Approximate values from a learned model for possibly hypothetical materials (not simulated directly).

triclinic Sr2HfSbO6 in P-1, triclinic / ML-r2SCAN+U / average phonon frequency 285 1/cm
tetragonal SrClF (strontium fluoride chloride) in P4/nmm, tetragonal / ML-r²SCAN / average phonon frequency 181 1/cm
CsCOF3 in P21/c / ML-r²SCAN / average phonon frequency 411 1/cm
triclinic Zn2V2O7 (zinc pyrovanadate) in P-1, triclinic / ML-r²SCAN / average phonon frequency 380 1/cm
trigonal HgIn4Sb4S in P-3, trigonal / ML-r2SCAN+rVV10 / average phonon frequency 118 1/cm
monoclinic MgBiF5 in P21/c, monoclinic / ML-r²SCAN / average phonon frequency 258 1/cm
monoclinic NH4Ce(NH3)O(PO4) in P21, monoclinic / ML-r2SCAN+U+rVV10 / average phonon frequency 1021 1/cm
orthorhombic SrCaAgF5 in P212121, orthorhombic / ML-r²SCAN / average phonon frequency 210 1/cm
monoclinic YB5O9 (yttrium pentaborate) in P21/c, monoclinic / ML-r²SCAN / average phonon frequency 659 1/cm
orthorhombic CaGeSe2 in Pmn21, orthorhombic / ML-r2SCAN+rVV10 / average phonon frequency 137 1/cm
cubic Tb3Sb5O12 in I-43m, cubic / ML-r²SCAN / average phonon frequency 307 1/cm
monoclinic Lu2ScGaO6 in P21/c, monoclinic / ML-r²SCAN / average phonon frequency 340 1/cm
ZnCoB in Cmcm / ML-r²SCAN / average phonon frequency 319 1/cm
orthorhombic Ti4AlB5 in Pmma, orthorhombic / ML-r²SCAN / average phonon frequency 460 1/cm
Ce8CoGa3 in P63mc / ML-r²SCAN / average phonon frequency 94 1/cm
monoclinic Cu4GeS4 in P21/c, monoclinic / ML-r2SCAN+rVV10 / average phonon frequency 190 1/cm
CuPtF6 in P-1 / ML-r²SCAN / average phonon frequency 298 1/cm
BaNiSi3 in I4mm / ML-r²SCAN / average phonon frequency 201 1/cm
orthorhombic ZrB (zirconium monoboride) in Cmcm, orthorhombic / ML-r²SCAN / average phonon frequency 348 1/cm
Gd8NiCBrCl15 in I4122 / ML-r²SCAN / average phonon frequency 157 1/cm
orthorhombic SrTlBr3O10 in Pbcn, orthorhombic / ML-r2SCAN+rVV10 / average phonon frequency 341 1/cm
triclinic Cs12Ba11MoF38 in P-1, triclinic / ML-r2SCAN+U / average phonon frequency 162 1/cm
orthorhombic CsAs2S3 in Pmmn, orthorhombic / ML-r²SCAN / average phonon frequency 171 1/cm
trigonal SrS2O6Br2 in P-3, trigonal / ML-r2SCAN+U+rVV10 / average phonon frequency 419 1/cm